Output of a DFT surrogate for real and hypothetical materials (not first-principles results)

Calculations on an Al0.6875Ga0.3125As0.3125Sb0.6875/GaAs1−xSbx (x = 0.875) heterostructure, pseudomorphic on InAs(110) with ML-HSE06 + spin-orbit coupling (remark: this method failed a lab check) yield a hole barrier from the first layer into the second of -0.37 eV. Calculations on an In0.5Al0.1875Ga0.3125As/In0.375Al0.5Ga0.125As heterostructure, pseudomorphic on InP(110) with ML-HSE06 + spin-orbit coupling (remark: this method failed a lab check) yield a hole barrier from the first layer into the second of 0.13 eV.